NbAs(001) deposited on TiSi2(001) (Fddd); ML-r2SCAN+rVV10 (remark: this method failed a lab check); work of interfacial separation 4.3 J/m²
ZrSe2(0001) deposited on Sr2ZnN2(001); ML-r2SCAN+rVV10 (remark: this method failed a lab check); work of interfacial separation 0.8 J/m²
SrZn2As2(0001) deposited on RbTmO2(10-14); ML-r2SCAN+rVV10 (remark: this method failed a lab check); work of interfacial separation 0.8 J/m²
NbAs(001) deposited on hexagonal CdSe(10-10); ML-r2SCAN+rVV10 (remark: this method failed a lab check); work of interfacial separation 2.1 J/m²
orthorhombic CsPbBr3(010) deposited on CdSnAs2(101); ML-r2SCAN+rVV10 (remark: this method failed a lab check); work of interfacial separation 0.5 J/m²
I4/mmm Pa(110) on Pnma Sb2S3(100); ML-r2SCAN+rVV10 (remark: this method failed a lab check); work of interfacial separation 2.7 J/m²
LiF(100) deposited on ScGe(010), lattice match 3; ML-r2SCAN+rVV10 (remark: this method failed a lab check); work of interfacial separation 0.7 J/m²
CuAlS2(101) deposited on VB2(10-12); ML-r2SCAN+rVV10 (remark: this method failed a lab check); work of interfacial separation 2.2 J/m²
AlSb(110) deposited on SmRh(110); ML-r2SCAN+rVV10 (remark: this method failed a lab check); work of interfacial separation 2.0 J/m²
Mg3Sb2(0001) deposited on PbTe(110), lattice match 2; ML-r2SCAN+rVV10 (remark: this method failed a lab check); work of interfacial separation 0.7 J/m²
P63/mmc Zr(0001) on R-3c LaAlO3(11-20); ML-r2SCAN+rVV10 (remark: this method failed a lab check); work of interfacial separation 2.2 J/m²
WN(10-10) deposited on orthorhombic BaTiO3(010); ML-r2SCAN+rVV10 (remark: this method failed a lab check); work of interfacial separation 1.1 J/m²
tetragonal YSi2(001) deposited on CdAs2(110); ML-r2SCAN+rVV10 (remark: this method failed a lab check); work of interfacial separation 1.0 J/m²
trigonal SiO2(10-10) deposited on MgF2(110), lattice match 4; ML-r2SCAN+rVV10 (remark: this method failed a lab check); work of interfacial separation 1.9 J/m²
CaMg2As2(0001) deposited on LaYO3(110); ML-r2SCAN+rVV10 (remark: this method failed a lab check); work of interfacial separation 1.3 J/m²
PdCu3(110) deposited on MgSiAs2(101); ML-r2SCAN+rVV10 (remark: this method failed a lab check); work of interfacial separation 2.2 J/m²
rhombohedral Al2O3(01-12) deposited on RbTmS2(10-11); ML-r2SCAN+rVV10 (remark: this method failed a lab check); work of interfacial separation 0.6 J/m²
Al(111) deposited on Ta3N5(001); ML-r2SCAN+rVV10 (remark: this method failed a lab check); work of interfacial separation 1.8 J/m²
LaS(100) deposited on SiC(100) (F-43m); ML-r2SCAN+rVV10 (remark: this method failed a lab check); work of interfacial separation 3.1 J/m²
hexagonal Co(0001) deposited on MnIr(101); ML-r2SCAN+rVV10 (remark: this method failed a lab check); work of interfacial separation 4.8 J/m²
hexagonal GaN(11-20) deposited on Hf2N2S(0001); ML-r2SCAN+rVV10 (remark: this method failed a lab check); work of interfacial separation 2.2 J/m²
Fdd2 Y3Ge5(010) on P-3m1 BaMg2Bi2(0001); ML-r2SCAN+rVV10 (remark: this method failed a lab check); work of interfacial separation 1.0 J/m²
K2SiF6(111) deposited on Bi2GeTe4(0001); ML-r2SCAN+rVV10 (remark: this method failed a lab check); work of interfacial separation 0.2 J/m²
TaSi2(0001) deposited on hexagonal Co(0001), lattice match 2; ML-r2SCAN+rVV10 (remark: this method failed a lab check); work of interfacial separation 4.7 J/m²